Values estimated by a neural network (not calculations).

Within ML-r2SCAN+rVV10, Ta2O5–Bi2O3 glass (57 mol% Ta2O5, 43 mol% Bi2O3) (remark: a learned potential made the glass) is found to have a density of 8.26 g/cm³.

Al0.69Si0.31O1.35N0.2 glass was studied in ML-r2SCAN+rVV10 (remark: a learned potential made the glass), where its Young's modulus equals 142 GPa.